Surrogate-model predictions

Within estimated r²SCAN+rVV10, Pnma PtSi(011) on P42/mnm RuO2(101) is found to have a work of separation of 2.38 J/m2.
Pnma NiGe(001) on Fm-3m Co2MnSi(111) was studied in estimated r²SCAN+rVV10, where its work of separation equals 3.73 J/m2.
Within estimated r²SCAN+rVV10, P63/mmc Mo2GaC(0001) on P-3m1 BaMg2P2(0001) (remark: this method failed a lab check: work of separation) is found to have a work of separation of 2.22 J/m2.
ZnTe(111)A on an Au2O3(110) substrate was studied in estimated r²SCAN+rVV10, where its work of separation equals 2.24 J/m2.
Sn(110) on a P2O5(100) substrate was studied in estimated r²SCAN+rVV10 (remark: this method failed a lab check: work of separation), where its work of separation equals 0.24 J/m2.
ZrNi3(10-10) on a ZnCN2(100) substrate was studied in estimated r²SCAN+rVV10 (remark: this method failed a lab check: work of separation), where its work of separation equals 1.72 J/m2.
Within estimated r²SCAN+rVV10, hexagonal C(0001) on a BaNbO3(100) substrate is found to have a work of separation of 0.97 J/m2.
Within estimated r²SCAN+rVV10, LaRh2(111) on a Nb4O5(100) substrate is found to have a work of separation of 2.79 J/m2.